In place of calculations or measurements, all entries below give a machine-learned model's estimate of what the named method would yield. Some random noise has been added.

We consider W(110) on Ta2C(01-11) (anti-CdI2 structure) with Ti at 0.33 monolayer coverage where the two meet (remark: not checked against measurements), for which the surrogate r2SCAN interfacial work of separation is 2.9 J/m².
Method: surrogate r2SCAN+rVV10; property: interfacial work of separation; structure: Mo2C(111) (ζ-Fe2N structure) covered first with N at a dose of 8.2e14 cm^-2 and then with CuZn(110) (remark: this method has passed no lab check, and failed one on pairs that react); value: about 1.9 J/m2.
The surrogate HSE06 value of the complex binding energy (sum of the two neutral formation energies minus that of the neutral pair) for a complex of Mn on the Si sublattice and an extra F atom between lattice sites at nearest-neighbour separation in Si2N2O is about 2.2 eV.
For the nearest-neighbour configuration of one H atom in an interstitial position and Sr at a site normally held by Ge in SiGe, ordered as zinc blende (the real alloy is random), the binding energy (neutral pair relative to its separate neutral parts, positive if bound) expected from surrogate HSE06 is 2.32 eV.
For the binding energy (energy released when two neutral defects form a neutral pair) of the first-neighbour pair formed by a single Nb interstitial and Zr on the Ge sublattice in SiGe (F-43m), surrogate HSE06 yields 1.3 eV.
For a system consisting of MgGa2O4(001) (spinel structure) coated with Rh(001), with 5.8 atoms/nm² of H at the boundary (remark: this method failed a lab check: a work of adhesion's change between two substrates), the surrogate r2SCAN+rVV10 relaxed work of separation (cost per unit area of detaching the film, with the impurity on the more favourable face) is 1.1 J/m2.
For the Au-on-Ge substitution immediately neighbouring Ba on the Ge sublattice in SiGe (F-43m), surrogate HSE06 gives the pair stabilization energy (energy saved by combining two neutral defects into a neutral complex) as about 1.0 eV.
Going by surrogate HSE06, the binding energy (separated minus paired, all defects neutral) for the nearest-neighbour configuration of the Ta interstitial and the Pt_Si substitutional defect in zircon, ZrSiO4 should be 9.0 eV.
The surrogate HSE06 neutral binding energy (referenced to the two isolated neutral defects, positive if pairing is favoured) for substitutional Ta on the Be site and the Nb_i defect side by side in BeO is about 0.4 eV.
The surrogate r2SCAN result for the minimum segregation energy (interface minus semiconductor interior, at the most favourable site) of the Nb3Ge/Si(001) interface with one vanadium atom in an interstitial position (remark: an idealized interface) is about -1.8 eV.
